Estimated by a model fitted to DFT

According to ML-estimated r2SCAN+rVV10, P42/mnm IrO2(100) on Pnma BaH2(100) (remark: this method failed a lab check: work of separation) has a work per unit area to separate the interface into two free surfaces of 2.98 J/m². According to ML-estimated r2SCAN+rVV10, R-3 SbI3(0001) on F-43m BeSe(111)A has a work per unit area to separate the interface into two free surfaces of 0.4 J/m². According to ML-estimated r2SCAN+rVV10, the TiSe<sub>2</sub>(0001)/ZrGe(001) interface has a work per unit area to separate the interface into two free surfaces of 1.01 J/m². According to ML-estimated r2SCAN+rVV10, the YF<sub>3</sub>(111) (β-YF3 structure)–Ce(001) interface (remark: this method failed a lab check: a work of adhesion's change between two substrates) has a reversible work per unit area to separate the interface into two free surfaces of 1.03 J/m². According to ML-estimated r2SCAN+rVV10, Im-3m W(110) on Pm-3n V3Ge(111) has a work per unit area to separate the interface into two free surfaces of 4.93 J/m². According to ML-estimated r2SCAN+rVV10, the Ti<sub>4</sub>O<sub>5</sub>(101)/Cu<sub>3</sub>TaTe<sub>4</sub>(110) interface (remark: this method failed a lab check: work of separation) has a work per unit area to separate the interface into two free surfaces of 1.61 J/m². According to ML-estimated r2SCAN+rVV10, the Co<sub>2</sub>FeSi(110)/CoGe<sub>2</sub>(201) interface has a work per unit area to separate the interface into two free surfaces of 3.25 J/m². According to ML-estimated r2SCAN+rVV10, the YRh<sub>2</sub>(110)/Ni<sub>3</sub>B(010) interface has a work per unit area to separate the interface into two free surfaces of 4.11 J/m². According to ML-estimated r2SCAN+rVV10, R-3 SbI3(0001) on P63/mmc LaSeF(0001) has a work per unit area to separate the interface into two free surfaces of 0.27 J/m². According to ML-estimated r2SCAN+rVV10, the SrTl(110)/SrN<sub>6</sub>(001) interface (remark: this method failed a lab check: work of separation) has a work per unit area to separate the interface into two free surfaces of 0.78 J/m². At the ML-estimated r2SCAN+rVV10 level, the LaGa<sub>2</sub>(10-11)/CuInSe<sub>2</sub>(110) interface (remark: this method failed a lab check: work of separation) shows a work per unit area to separate the interface into two free surfaces of 1.34 J/m². According to ML-estimated r2SCAN+rVV10, the fcc Co(100)/CaO<sub>2</sub>H<sub>2</sub>(0001) interface (remark: this method failed a lab check: work of separation) has a work per unit area to separate the interface into two free surfaces of 0.26 J/m². According to ML-estimated r2SCAN+rVV10, the WN(10-10)/PbZrO<sub>3</sub>(001) interface (remark: this method failed a lab check: work of separation) has a work per unit area to separate the interface into two free surfaces of 1.87 J/m². At the ML-estimated r2SCAN+rVV10 level, the VB(101) (CrB structure)–Sr(001) interface (remark: this method has passed no lab check, and failed one on pairs that react) shows a reversible work per unit area to separate the interface into two free surfaces of 1.95 J/m². At the ML-estimated r2SCAN+rVV10 level, the MgAu(110)/Nb<sub>3</sub>B<sub>4</sub>(001) interface shows a work per unit area to separate the interface into two free surfaces of 2.87 J/m². At the ML-estimated r2SCAN+rVV10 level, the TiRu(110)/Ti<sub>4</sub>O<sub>5</sub>(100) interface shows a work per unit area to separate the interface into two free surfaces of 3.21 J/m². According to ML-estimated r2SCAN+rVV10, the SrPd<sub>5</sub>(10-10)/TmTl(111) interface has a work per unit area to separate the interface into two free surfaces of 3.73 J/m². At the ML-estimated r2SCAN+rVV10 level, P-3m1 TiSe2(0001) on C2/m BaBiO3(10-1) (remark: this method failed a lab check: work of separation) shows a work per unit area to separate the interface into two free surfaces of 0.44 J/m². According to ML-estimated r2SCAN+rVV10, the Ta<sub>2</sub>B(101)/Bi(01-12) interface has a work per unit area to separate the interface into two free surfaces of 2.46 J/m². According to ML-estimated r2SCAN+rVV10, the YB<sub>6</sub>(111)/Mg<sub>2</sub>GeO<sub>4</sub>(111) interface (remark: this method failed a lab check: work of separation) has a work per unit area to separate the interface into two free surfaces of 2.16 J/m². According to ML-estimated r2SCAN+rVV10, the LiC(101)/SrSi<sub>6</sub>N<sub>8</sub>(010) interface has a work per unit area to separate the interface into two free surfaces of 0.9 J/m². At the ML-estimated r2SCAN+rVV10 level, the WTe<sub>2</sub>(001)/AlP(110) interface (remark: this method failed a lab check: work of separation) shows a work per unit area to separate the interface into two free surfaces of 0.25 J/m². At the ML-estimated r2SCAN+rVV10 level, the Pt(111)/Cu<sub>3</sub>TaSe<sub>4</sub>(110) interface (remark: this method failed a lab check: work of separation) shows a work per unit area to separate the interface into two free surfaces of 1.34 J/m². According to ML-estimated r2SCAN+rVV10, Ti(0001) on YAlO3(010) (orthorhombic perovskite structure) (remark: this method failed a lab check: a work of adhesion's change between two substrates) has a reversible work per unit area to separate the interface into two free surfaces of 3.45 J/m². At the ML-estimated r2SCAN+rVV10 level, the TiB<sub>2</sub>(10-12)/cubic ZrO<sub>2</sub>(110) interface (remark: this method failed a lab check: work of separation) shows a work per unit area to separate the interface into two free surfaces of 2.33 J/m². According to ML-estimated r2SCAN+rVV10, I4/mcm Nb5Si3(100) on Fm-3m KBr(100) (remark: this method failed a lab check: work of separation) has a work per unit area to separate the interface into two free surfaces of 0.69 J/m². At the ML-estimated r2SCAN+rVV10 level, the As<sub>2</sub>Te<sub>3</sub>(100)/Sr<sub>2</sub>TiO<sub>4</sub>(001) interface shows a work per unit area to separate the interface into two free surfaces of 0.23 J/m². At the ML-estimated r2SCAN+rVV10 level, R-3m Sb(0001) on R-3m KLuS2(10-14) (remark: this method failed a lab check: work of separation) shows a work per unit area to separate the interface into two free surfaces of 0.36 J/m². According to ML-estimated r2SCAN+rVV10, the HfSiS(001)/PbF<sub>2</sub>(110) interface (remark: this method failed a lab check: work of separation) has a work per unit area to separate the interface into two free surfaces of 0.36 J/m². At the ML-estimated r2SCAN+rVV10 level, the TaSi<sub>2</sub>(0001)/Nb(111) interface shows a work per unit area to separate the interface into two free surfaces of 4.53 J/m². At the ML-estimated r2SCAN+rVV10 level, the Sr<sub>3</sub>SiO(100)/CaO(100) interface shows a work per unit area to separate the interface into two free surfaces of 0.43 J/m². At the ML-estimated r2SCAN+rVV10 level, I-42d AgInTe2(110) on Fm-3m Mg2Si(110) shows a work per unit area to separate the interface into two free surfaces of 1.36 J/m².